Machine-learning estimates, not calculations

1. baddeleyite-type HfO2, Ni_Hf-Fe_Hf associate: ML-predicted HSE06 binding energy (positive if they attract) (Fe_Hf(+1) + Ni_Hf(0) → Fe_Hf–Ni_Hf(+1)) 0.33 eV
2. diamond cubic Si (space group #227), Ni_i-Mn_i associate: ML-estimated HSE06 binding energy (positive if they attract) (Mn_i(0) + Ni_i(0) → Mn_i–Ni_i(0)) 0.34 eV